Neural-network predictions for possibly hypothetical materials

With ML-r²SCAN+rVV10, we obtain for Tl(0001) on LaAlO3(11−20) (rhombohedral perovskite structure) (remark: this method failed a lab check) an interfacial work of separation of 0.54 J m⁻².